Task: estimate the ML-r2SCAN+SOC result for SrLaAuSe2Te (space group Cmcm).
Answer: conduction spin splitting coefficient α 0.000 eV Å

Q: What does ML-r2SCAN+SOC give for TlAgSr2S4 (space group I-42m)?
A: The conduction spin splitting coefficient α is 0.088 eV Å.

Q: What does ML-r2SCAN+SOC give for Cs4ThZr3S8F4 (space group P21/m)?
A: The conduction spin splitting coefficient α is 0.000 eV Å.

Q: What does ML-r2SCAN+SOC give for H4CSe2IO11 (space group R3m)?
A: The conduction spin splitting coefficient α is 0.151 eV Å.

Task: estimate the ML-r2SCAN+SOC result for C6H9O9P3 (space group P-1).
Answer: conduction spin splitting coefficient α 0.000 eV Å

Task: estimate the ML-r2SCAN+SOC result for Rb3LiBr4 (space group Cmmm).
Answer: conduction spin splitting coefficient α 0.000 eV Å

Q: What does ML-r2SCAN+SOC give for Cs2TlSn2F7 (space group C2/m)?
A: The conduction spin splitting coefficient α is 0.000 eV Å.

Q: What does ML-r2SCAN+SOC give for B2H2Cl2N2PbS2 (space group P212121)?
A: The conduction spin splitting coefficient α is 0.518 eV Å.

Q: What does ML-r2SCAN+SOC give for CsRbAgP (space group P21/m)?
A: The conduction spin splitting coefficient α is 0.000 eV Å.

Task: estimate the ML-r2SCAN+SOC result for SnB4Se7 (space group P-3m1).
Answer: conduction spin splitting coefficient α 0.000 eV Å

Task: estimate the ML-r2SCAN+SOC result for CaBrF (space group R-3m).
Answer: conduction spin splitting coefficient α 0.000 eV Å

Q: What does ML-r2SCAN+SOC give for C8H18S4O4 (space group P21/c)?
A: The conduction spin splitting coefficient α is 0.000 eV Å.

Q: What does ML-r2SCAN+SOC give for Sr2Sb2O5 (space group Pnma)?
A: The conduction spin splitting coefficient α is 0.000 eV Å.

Q: What does ML-r2SCAN+SOC give for BaAgHfF7 (space group Pnma)?
A: The conduction spin splitting coefficient α is 0.000 eV Å.

Q: What does ML-r2SCAN+SOC give for Ir12H14BiBr5O2 (space group P21/c)?
A: The conduction spin splitting coefficient α is 0.000 eV Å.

Q: What does ML-r2SCAN+SOC give for SrLaAgO3 (space group P21/m)?
A: The conduction spin splitting coefficient α is 0.000 eV Å.

Task: estimate the ML-r2SCAN+SOC result for C2H7O8NbSr (space group Fdd2).
Answer: conduction spin splitting coefficient α 0.068 eV Å

Task: estimate the ML-r2SCAN+SOC result for Ge11H11CdNbO5 (space group C2/c).
Answer: conduction spin splitting coefficient α 0.000 eV Å

Task: estimate the ML-r2SCAN+SOC result for C24H37AuBr4O10 (space group P-1).
Answer: conduction spin splitting coefficient α 0.000 eV Å

Q: What does ML-r2SCAN+SOC give for H5SbO5 (space group C2/m)?
A: The conduction spin splitting coefficient α is 0.000 eV Å.

Q: What does ML-r2SCAN+SOC give for ZnInGaSe2S2 (space group C2)?
A: The conduction spin splitting coefficient α is 0.104 eV Å.

Task: estimate the ML-r2SCAN+SOC result for RbNa3U4B4O20 (space group Cmmm).
Answer: conduction spin splitting coefficient α 0.000 eV Å

Task: estimate the ML-r2SCAN+SOC result for LaGaSeO6 (space group P-31c).
Answer: conduction spin splitting coefficient α 0.000 eV Å

Q: What does ML-r2SCAN+SOC give for FrAl2H12N4Cl10 (space group Imm2)?
A: The conduction spin splitting coefficient α is 0.071 eV Å.